# Machine-learning estimates for possibly hypothetical materials (not first-principles results)

ML-r2SCAN+rVV10 run on Pd(001)/TaB(111) interface (remark: this method failed a lab check) finished: work of separation = 4.75 J m⁻²
ML-DFT-r2SCAN run on TiIr/BP(001) stack finished: areal energy density of the interface = 1.05 J m⁻²
ML-r2SCAN with HSE06 band edges run on GaAlSb2 in I-42d, Sb vacancy, in the growth that favours it most (remark: further charges may be stable) finished: formation energy ΔEf with the Fermi level at the center of the bandgap = 2.86 eV
ML-r2SCAN+rVV10 run on a-Te0.35Sb0.28S0.19Ge0.18 (remark: a learned potential made the glass) finished: elastic modulus = 22.9 GPa